Predictions of a model fitted to DFT (not first-principles results)

* Sc$_2$Mo$_3$O$_{12}$ (Pbcn), C substitutional on O, growth conditions giving the lowest defect formation energy: ML-r2SCAN with HSE06 band edges (remark: further charges may be stable) formation energy with Fermi level in mid gap 4.05 eV
* PbZrO3 (I4/m), O vacancy, in the growth that favours it most: ML-r2SCAN with HSE06 band edges (remark: further charges may be stable) formation energy with Fermi level in mid gap 0.73 eV
* Cd$_4$SeS$_3$ (R3m), F substitutional on Se, growth conditions giving the lowest defect formation energy: ML-r2SCAN+rVV10 with HSE06 band edges (remark: further charges may be stable) formation energy with Fermi level in mid gap 0.50 eV
* ScVO$_4$ (P2/c), missing vanadium atom, growth conditions giving the lowest defect formation energy: ML-r2SCAN with HSE06 band edges (remark: further charges may be stable) formation energy with Fermi level in mid gap 6.57 eV
* MgCd$_7$Se$_8$ (F$\bar{4}$3m), Al substitutional on Mg, growth conditions giving the lowest defect formation energy: ML-r2SCAN+rVV10 with HSE06 band edges (remark: further charges may be stable) formation energy with Fermi level in mid gap -0.67 eV
* SrLa$_2$O$_4$ (Cmcm), N substitutional on O, growth conditions giving the lowest defect formation energy: ML-r2SCAN with HSE06 band edges (remark: further charges may be stable) formation energy with Fermi level in mid gap 1.44 eV
* Y$_2$Mg$_8$CdHg$_3$S$_{15}$ (P$\bar{1}$), Cd-on-Mg antisite defect, growth conditions giving the lowest defect formation energy: ML-r2SCAN with HSE06 band edges (remark: further charges may be stable) formation energy with Fermi level in mid gap 0.01 eV
* Gd3ReO7 (Cmcm), Al on Gd's site, in the growth that favours it most: ML-r2SCAN with HSE06 band edges (remark: further charges may be stable) formation energy with Fermi level in mid gap 1.39 eV
* Ba$_4$Li$_4$Mn$_3$InTe$_8$ (P$\bar{1}$), Ca substitutional on Ba: an ML model of the study of a defect (r2SCAN, against HSE06's band edges) (remark: further charges may be stable) defect's formation energy in mid-gap, under the growth that favours it 0.24 eV
* Cu$_2$SnI$_3$ (Cc), Sn-on-Cu antisite defect, growth conditions giving the lowest defect formation energy: ML-r2SCAN+rVV10 with HSE06 band edges (remark: further charges may be stable) formation energy with Fermi level in mid gap 1.41 eV
* Na$_2$MgSi (P$\bar{4}$3m), Bi substitutional on Si, growth conditions giving the lowest defect formation energy: ML-r2SCAN with HSE06 band edges (remark: further charges may be stable) formation energy with Fermi level in mid gap 0.65 eV
* Sr$_2$BNbO$_6$ (Fm$\bar{3}$m), missing Nb atom, growth conditions giving the lowest defect formation energy: ML-r2SCAN with HSE06 band edges (remark: further charges may be stable) formation energy with Fermi level in mid gap 3.93 eV